Surrogate-model predictions

Vacancy-mediated Sr diffusion in Au (Fm-3m) (fcc, on Au's site, paired with a vacancy of Au) was studied in ML-r2SCAN, where its kinetic barrier to long-range diffusion equals 1.72 eV.